A fitted model's guesses.

Calculations on AlGa2Sb (I-42m) with ML-r²SCAN yield a bulk modulus of 54 GPa.
With ML-r²SCAN, we obtain for Mn2WAl (Fm-3m) a shear modulus of 83 GPa.
Calculations on MgYBi3Si3O13 (P63) (temperature: 300) with ML-r²SCAN yield a mean lattice thermal conductivity with one isotope of each element at 300 K by the Boltzmann equation in r2SCAN of 1.5 W/(m K).
With ML-r2SCAN with HSE06 band edges, we obtain for the WRh3/AlAs(001) contact (remark: this method failed a lab check) an electron barrier of 0.9 eV.
Calculations on RbNaMoS4 (P21/m) with ML-r2SCAN+rVV10 yield a mean lattice thermal conductivity with one isotope of each element at 300 K by the Boltzmann equation in r2SCAN of 0.5 W/(m K).
Calculations on a ScAlO3(001) slab (Pnma) with ML-r²SCAN yield a surface energy of 1.8 J/m2.
With ML-r2SCAN+rVV10, we obtain for amorphous Al72Y28 oxide (remark: a learned potential made the glass) a Young's modulus of 132 GPa.
Calculations on an AlSb0.25As0.75/In0.4375Al0.5625As0.875Sb0.125 heterostructure, (001) orientation, at the in-plane lattice constant of GaAs with ML-HSE06 + SOC (remark: this method failed a lab check) yield an electron barrier from the first layer into the second of 0.1 eV.
With ML-r2SCAN+U, we obtain for Fe2Se3O12 (Pbcn) (remark: without LO-TO splitting) a highest zone-center phonon frequency of 1007 cm-1.
With ML-r2SCAN+rVV10, from the Fermi surface, we obtain for In5AsMg5 (C2/m) a mean plasma frequency of 5.5 eV.
With ML-r²SCAN, we obtain for La2Y5Bi3O16 (R-3) a predicted band gap of 0.5 eV.
With ML-r²SCAN, we obtain for YScCrSiO8 (P222) (remark: without LO-TO splitting) a highest zone-center phonon frequency of 1028 cm-1.
With ML-r²SCAN, we obtain for InAl2Sb3 (Cc) a predicted band gap of 1.3 eV.
Calculations on interstitial S in YTeBr (Pmmn) with an ML model of the study of a defect (r2SCAN+rVV10, against HSE06's band edges, with one trapped carrier's self-interaction removed) (remark: further charges may be stable) yield a defect's formation energy in mid-gap, under the growth that favours it of 1.7 eV.
Calculations on HgSO4·3H2O (Cc) with ML-r2SCAN+rVV10 yield a predicted band gap of 3.1 eV.
Calculations on an In0.6875Al0.3125As0.6875Sb0.3125/Mg0.9375Hg0.0625Se heterostructure, (110) orientation, at the in-plane lattice constant of InAs with ML-HSE06 + SOC (remark: this method failed a lab check) yield a hole barrier from the first layer into the second of 1.8 eV.